Estimates from a network trained on simulations (not calculations).

## diyttrium tritelluride (Y₂Te₃) (space group Fddd, #70), Te vacancy diffusion, ion charge: -2, path: the easiest
ML-r²SCAN+rVV10 on a learned potential's paths results
E_mig: 1.70 eV

## amorphous Cu34Si31Al28Ge7 oxide
ML-r²SCAN with HSE06's shift results
remark: a learned potential made the glass; this method failed a lab check
predicted band gap energy by the Tauc method: 4.36 eV

## Cmcm CaAg(001) on I41/amd TbPO4(110)
ML-r²SCAN+rVV10 with HSE06 band edges results
remark: this method failed a lab check; 4f levels left out
ΦBn: 2.14 eV

## Ba(SCN)Cl (space group P2₁/m, #11)
ML-HSE06 results
formation energy: -1.24 eV/atom

## Sc3InGa2 (space group P4/mmm), (001) surface
ML-r2SCAN results
r²SCAN adsorption energy of S: -3.55 eV

## amorphous In45Si39Zn16 oxide
ML-r²SCAN+rVV10 results
remark: a learned potential made the glass
formation energy: -2.27 eV/atom

## Ba₃Mg₃Al₇Ag₃ (space group P3m1, #156)
ML-r2SCAN results
predicted VBM–CBM gap: 0.00 eV

## BaSb₂O₄ (space group R3̄m, #166)
ML-HSE06+D3 results
ion-clamped dielectric constant: 3.81